Estimates, from a fitted model

For each compound: ML-estimated band-gap energy [eV]; ML-estimated mean atomic volume [Å³]; ML-estimated Debye temperature θ_D [K]; ML-estimated bulk modulus [GPa]
Cu$_{3}$NaS$_{5}$Zn$_{2}$ is 1.38, 18.09, 287, 62
Br$_{3}$KSr is 6.21, 35.3, 160, 18
BiBrCl$_{3}$SbSe is 2.05, 29.0, 154, 21
HfP$_{2}$Te$_{6}$ is 0.71, 31.3, 139, 19
Al$_{2}$Fe$_{3}$Ge$_{3}$O$_{12}$ is 2.89, 10.03, 606, 180
Gd3WO6F3 (space group P63/m) is 4.12, 12.83, 366, 130
Ba3Ta1.9Nb0.1Se9 is 1.53, 28.2, 167, 34
I$_{6}$K$_{2}$Ru is 1.23, 38.1, 105, 14
KSbTe$_{2}$ is 0.50, 35.5, 163, 24
Ba$_{2}$O$_{2}$S$_{3}$Sb$_{2}$ is 2.40, 24.5, 214, 34
GeS$_{0.5}$O$_{1.5}$ is 4.39, 16.86, 334, 32
K$_{1.75}$Rb$_{0.25}$CaP$_{2}$O$_{7}$ is 7.16, 14.96, 415, 47
Ge$_{2}$S$_{6}$Sn is 3.03, 25.1, 224, 20
NdO$_{4}$RbSn is 4.33, 15.57, 399, 110
BiI0.5Br0.5 is 0.15, 36.1, 106, 20
Ag$_{3}$CuIn$_{4}$Te$_{7.76}$Sb$_{0.24}$ is 0.93, 31.9, 168, 37